Q: What does ML-r2SCAN give for CaMgSc3Mn3Sb7 [P3m1]?
A: The permittivity at 633 nm (ε1) is 9.7.

Task: estimate the ML-r2SCAN shifted to the HSE06 gap with spin–orbit coupling result for Rb5Np2O4F9 [C2/c].
Answer: refractive index at long wavelengths 1.551

Task: estimate the ML-r2SCAN result for Mo₂Ti₃Zr [P4/mmm].
Answer: resistivity times mean free path along best axis 6.19 ×10⁻¹⁶ Ω m²

Q: What does ML-r2SCAN give for AuAl2Ga [P21/m]?
A: The permittivity at 633 nm (ε1) is -3.4.

Q: What does ML-r2SCAN give for AuAg₅As₂ [Immm]?
A: The interband ε2 (1 eV) is 25.0.

Task: estimate the ML-r2SCAN result for GaHfIr₂ [I4/mmm].
Answer: reflectance (633 nm) 49.2 %

Task: estimate the ML-r2SCAN result for Al₆Pt₄Sr [P6̄m2].
Answer: interband ε2 (2 eV) 13.8

Q: What does ML-r2SCAN+rVV10 give for amorphous Si64La27B9 oxide (remark: a learned potential made the glass)?
A: The mean coordination of the cations is 4.71.